Surrogate-model predictions

When Ta_C with a neighbouring V_C with charge -2 in SiC (F-43m) (3C) is calculated with ML-estimated r2SCAN, the migration barrier is 4.4 eV.
We ran ML-HSE06 on Y hopping via vacancies in ZnS (F-43m) (zinc-blende, on Zn's site, paired with a vacancy of Zn, charge -1) and found that its migration enthalpy is 1.73 eV.
When diffusing Co interstitials [0] in rutile SnO2 is calculated with ML-predicted HSE06, the energy barrier for diffusion (excluding formation) is 0.32 eV.
We ran ML-HSE06 on interstitial Se atoms in the +2 charge state in LaAlO3 (R-3c) (rhombohedral) and found that its migration energy is 1.61 eV.
When Ti in interstitial configuration with charge +4 in ZrO2 (P42/nmc) (tetragonal) is calculated with ML-HSE06, the kinetic barrier to long-range diffusion is 2.61 eV.
We ran surrogate r2SCAN on diffusing Fe interstitials carrying total charge +3 in HfO2 (P21/c) (monoclinic) and found that its hopping barrier for long-range diffusion is 3.29 eV.
When the 0 state of interstitial B in β-Si3N4 is calculated with ML-r2SCAN, the hopping barrier for long-range diffusion is 1.06 eV.
When Cd substituting Ti and migrating via a Ti vacancy in TiN (Fm-3m) (rock-salt) is calculated with ML-estimated r2SCAN, the migration energy is 3.54 eV.
We ran ML-predicted r2SCAN on Ga-site Zn with an adjacent Ga vacancy in charge state -3 in Ga2O3 (β-phase) and found that its migration barrier is 2.09 eV.
We ran ML-predicted r2SCAN on mobile interstitial Ru in the +4 charge state in InP (zinc-blende) and found that its migration barrier is 1.82 eV.
When Zr hopping via vacancies in ZnSe (F-43m) (zinc-blende, on Zn's site, paired with a vacancy of Zn, charge -2) is calculated with surrogate r2SCAN, the kinetic barrier to long-range diffusion is 1.6 eV.
When W_Be–V_Be pair carrying total charge +2 in wurtzite BeO is calculated with ML-estimated HSE06, the energy barrier for diffusion (excluding formation) is 2.81 eV.